| Compound | Space group | System | Functional | Remark | Result |
|---|---|---|---|---|---|
| monoclinic RbY3Ge2O9 | P21/m | - | ML-PBEsol | - | bulk modulus B_0 96 GPa |
| tetragonal SnTaO4 | I-42m | at a temperature of 300 K | ML-r2SCAN | - | monoisotopic lattice thermal conductivity 2.90 W m⁻¹ K⁻¹ |
| trigonal Ga7Al2 | P-31m | - | ML-r2SCAN | - | E_f 0.12 eV/atom |
| monoclinic Rb3YF6 | C2/m | - | ML-r2SCAN | - | electron band mass 0.57 m_0 |
| monolayer MoSi2N4 on Ir(110) | - | - | ML-r2SCAN+rVV10 with HSE06 band edges | this method failed a lab check | n-type Schottky barrier height 0.28 eV |
| Ni host with Ti solute at T = 550 K | - | - | ML-r2SCAN | - | Gibbs free energy of grain boundary segregation -0.41 eV |
| monoclinic LiURuO6 | Cm | - | ML-r2SCAN | - | E_f -2.22 eV/atom |
| cubic CdBe3Te4 | P-43m | - | ML-GW (G0W0@r2SCAN) | - | predicted bandgap 3.16 eV |
| WIr3–c-BN (001) interface | - | - | ML-r2SCAN with HSE06 band edges | this method failed a lab check | n-type Schottky barrier height 3.48 eV |
| hexagonal La6In2Ge(0001) slab | P-62m | - | ML-RPBE | - | E_ads(N) from RPBE -2.49 eV |
| orthorhombic PtRhSi(101) slab | Pnma | - | ML-r2SCAN | - | E_vac − E_F 5.00 eV |
| Ccce AuSn4(001) on P63/mmc InGaO3(11-20) | - | - | ML-r2SCAN+rVV10 with HSE06 band edges | this method failed a lab check | n-type Schottky barrier height 0.10 eV |